Surrogate-model predictions

surrogate r2SCAN+rVV10 gives Pm-3m ZrRu(110) on I-42d CuInSe2(101) (remark: this method failed a lab check: work of separation) a work of separation of 2.29 J/m².